## Cd₃Te₄Zn (space group P3m1, #156)
ML-HSE06 with spin-orbit coupling where it matters, averaged at 300 K, over all directions results
average effective mass of holes with the HSE06 hybrid functional: 0.60 m_e

## IrSe₄Ta (space group Pmn2₁, #31), (010) facet, from the bulk band edges
ML-r²SCAN+rVV10 results
VBM depth below vacuum: 5.36 eV

## K12Co5H8O20 (space group C2/m), (131) surface
ML-r²SCAN+U results
surface energy per unit area: 0.35 J/m^2

## amorphous silicon strontium scandium titanium oxynitride (Sr/(Si+Sr+Sc+Ti) = 0.32, Sc/(Si+Sr+Sc+Ti) = 0.14, Ti/(Si+Sr+Sc+Ti) = 0.07, N/(N+O) = 0.14)
ML-r²SCAN results
remark: a learned potential made the glass
estimated gap with tail states: 3.04 eV

## In0.75Al0.25As0.3125P0.125Sb0.5625/Zn0.5Cd0.5Te on MgSe(001)
ML-HSE06 with spin–orbit coupling results
remark: this method failed a lab check
barrier height for holes going from the first layer to the second layer: 0.38 eV

## Hg₂P₂Zn (space group P4̄m2, #115)
ML-HSE results
estimated band-gap energy: 0.00 eV

## MoMn3 (space group Pm-3m), (111) surface
ML-RPBE results
adsorption energy of CO calculated with the RPBE functional: -1.70 eV

## BNaP₂Rb₂ (space group C2/m, #12)
ML-r²SCAN+rVV10 results
hole mass: 2.05 m_e

## B₄Sb₃Zn (space group P1̄, #2)
ML-r²SCAN+rVV10 results
estimated band-gap energy: 0.00 eV

## HfO₁₂Sr₄Ti₃ (space group Cmmm, #65)
ML-r²SCAN results
optical dielectric constant calculated with r2SCAN: 5.20

## amorphous SiO₂/HfO₂ with a mixed-oxide dipole layer (75% B, 25% Eu)
ML-r²SCAN results
remark: a learned potential made the glass; this method failed a lab check; the HfO2 is largely crystalline
change in threshold voltage: -0.270 V

## NdPa₂Zn₃ (space group Imma, #74)
ML-r²SCAN results
shear modulus of elasticity: 36.5 GPa

## Al₁₄CaO₈Se₁₆Sr₂ (space group P2₁, #4)
ML-r²SCAN results
low-frequency dielectric constant: 9.5

## Al4Sn3Bi6S18 (space group R-3)
ML-HSE results
estimated band-gap energy: 1.63 eV

## amorphous Fe86B9Mg5
ML-r²SCAN results
remark: a learned potential made the glass
material density: 7.12 g/cc

## NbScO5 (space group C2/c)
ML-HSE results
high-frequency dielectric constant: 4.16

## a-W₀.₅₃Ti₀.₄₇O₂.₅₃
ML-r²SCAN+rVV10 results
remark: a learned potential made the glass
formation energy: -2.66 eV atom⁻¹

## amorphous Cu91Sb9
ML-r²SCAN results
remark: a learned potential made the glass
formation energy: 0.12 eV atom⁻¹

## cuprous azide (space group I4₁/amd, #141), Cr_Cu center
an ML model of the study of a defect (r²SCAN, against HSE06's band edges) results
remark: further charges may be stable
defect formation energy (DFE) with E_F at the center of the band gap, under defect-favoring growth conditions: 2.50 eV

## indium orthoniobate (space group P2₁/c, #14), (111̄) facet
ML-r²SCAN results
surface energy per unit area: 0.94 J/m^2

## P63/mmc Ta2GaC(0001) on Pna21 MgSiN2(010)
ML-r²SCAN+rVV10 with HSE06 band edges results
remark: this method failed a lab check
electron injection barrier: 2.42 eV

## Ni (space group P63/mmc), dilute Ga solute
ML-r²SCAN results
dissolution energy from the elemental solute: -0.96 eV

## Al₂RhTc (space group Fm3̄m, #225), (211) facet
ML-r²SCAN results
surface energy per unit area: 2.46 J/m^2

## Ba8Mg7In3Pd7Rh7 (space group P-42m)
ML-r²SCAN results
ω_p: 2.55 eV

## thallium iodate (space group R3c, #161)
ML-r²SCAN results
remark: without LO-TO splitting
highest Γ-point phonon frequency: 752 cm⁻¹

## CrHfO₆Sb (space group P3̄1c, #163), calculated at 300 K
ML-r²SCAN+U results
lattice contribution to thermal conductivity in the isotopically pure limit: 16.4 W m-1 K-1

## Ni₃Ru₁₃ (space group Amm2, #38), (010) facet
an ML model of the study of adsorption in HSE06 (starting from r²SCAN+rVV10's structures) results
HSE06 adsorption energy of H: -0.79 eV

## Re (101̄0)–monolayer α-In₂Se₃ (tetrahedral In down) interface
ML-r²SCAN+rVV10 with HSE06 band edges results
remark: this method failed a lab check
electron injection barrier: 0.29 eV

## Hf2Ga3 on ZnO(000-1)
ML-r²SCAN with HSE06 band edges results
remark: this method failed a lab check
electron injection barrier: 0.12 eV

## Al₉Na₃S₁₇Si (space group P1̄, #2)
ML-r²SCAN results
effective mass of electrons: 0.63 m_e

## a-Ti₀.₄₄Si₀.₃₉Hf₀.₁₇O₂
ML-r²SCAN+rVV10 results
remark: a learned potential made the glass
material density: 4.07 g/cc

## cubic ZrMo₂ (110) deposited on cubic MgAl₂O₄ (100), lattice match 2
ML-r²SCAN+rVV10 with HSE06 band edges results
remark: this method failed a lab check
electron injection barrier: 2.60 eV